melt-quenched amorphous MgO-B$_{2}$O$_{3}$-SiO$_{2}$ (molar ratio 72.3:20.5:7.2) by ML-r2SCAN+rVV10 (remark: a learned potential made the glass) => mean number of nearest neighbours around a cation 4.30
MgZnTe2 (space group P3m1) by ML-r2SCAN shifted to the HSE06 gap + SOC => birefringence at 589 nm 0.050